| Crystal | Symmetry | Case | Functional | Result |
|---|---|---|---|---|
| Rb3Ca2SbO6 | Fddd | (103) surface | ML-DFT (r2SCAN) | ionization potential 3.5 eV |
| CaMgNi18O20 | C2/c, monoclinic | - | ML-r²SCAN+U | bulk modulus B0 203 GPa |